Estimates, from a fitted model

Table. ML-estimated bulk modulus B [GPa].
GeVO(AsO4) is 68
SnC is 139
Mo3Pd2O is 283
Tb0.04Lu1.96O3 is 155
TiBaGe3O9 is 101
FeS3Te is 39.5
RbI2 is 9.3
MnMg2 (P63/mmc, hexagonal) is 53
NaVSn1.95Ti0.05O6 is 143
SnGeO3 (R-3, rhombohedral) is 28.2
Ga12V4Mn is 112
MoCeIO4F5 is 33.8
SbPO3 is 24.2
CrRhSb is 124
Sn2CaO5 is 142
BiNb3Mg6O15 is 143